# Approximate values from a learned model

With ML-r²SCAN, we obtain for the (011) ordered Li₄In₀.₅Ga₈.₅N₂₁ surface (#6) a surface energy of 0.77 J/m².
With ML-RPBE, we obtain for the (110) indium(III) arsenate surface (#12) an adsorption energy of CH3 by RPBE of 1.34 eV.
Calculations on a dilute Ta dopant in titanium (#194) with ML-r²SCAN yield a heat of solution from its element of 0.33 eV.
With ML-r²SCAN+rVV10, we obtain for trigonal BeF₂(101̄1)/cubic BP(110) (remark: this method failed a lab check) a work of separation of 0.72 J/m².
With ML-r²SCAN, we obtain for YScIr (#189) a plasma frequency of 2.39 eV.
Calculations on YNi₂In₂ (#129) with ML-r²SCAN yield an estimated band gap of 0.00 eV.
With ML-r²SCAN+rVV10, we obtain for C₁₁H₂₁AuCl₄N₂ (#36) a mean electron mass of 2.43 electron masses.
With ML-r²SCAN, we obtain for crystalline IrW on amorphous Al2O3 (remark: a learned potential made the glass; this method failed a lab check) an effective work function of 4.83 eV.